ML estimates for possibly hypothetical materials (not simulated directly)

- Ca₁₀Be₃Cd₁₀O₂₃ in Fmm2, (210)-oriented surface: ML-r2SCAN surface energy 1.02 J/m2
- amorphous B₀.₉Al₀.₁O₁.₅ on a single-layer MoTe₂ substrate: ML-r2SCAN with hybrid band edges (remark: a learned potential made the glass; this method failed a lab check) electron barrier 2.89 eV
- AlPoBr in P2₁/c: ML-r2SCAN+rVV10 predicted band gap 2.67 eV
- crystalline Mo₃Nb gate electrode on amorphous ZrO₂, with 4.5 interfacial O atoms per nm²: ML-r2SCAN (remark: a learned potential made the glass) unrelaxed work of separation 3.05 J/m²
- Mg3Pt2Sn3 in P-62m: ML-r2SCAN plasma frequency 5.94 eV
- glassy SiO₂-ZnO-Al₂O₃-TeO₂ (molar ratio 62.7:20.5:8.1:8.6): ML-r2SCAN with HSE06's shift (remark: a learned potential made the glass; this method failed a lab check) predicted Tauc gap 4.88 eV
- Pt₆Cu₅In in P2/m, (111)-oriented surface: ML-r2SCAN work function 5.03 eV
- K2TlAlO4 in I-4: ML-r2SCAN+U mean electron mass 0.51 m_e